Rough figures, taken from calculations and perturbed at random

| formula | case | functional | binding energy of the complex formed via O_C(0) + O_C(0) + e⁻ → O_C–O_C(-1) [eV] |
|---|---|---|---|
| 4H-SiC | O on C's site next to O on C's site | approximate HSE06 | 1.08 |